Rough figures, taken from calculations and perturbed at random

With approximate HSE06, we obtain for the Si_Hf-O_i pair in HfZrO4 [Pc] (an ordered alloy) (remark: some electrons of Si_Hf–O_i(-4) may be the host's own; Si_Hf–O_i(-4) may not be converged) a transition level below conduction band (-2/-4) of -0.14 eV.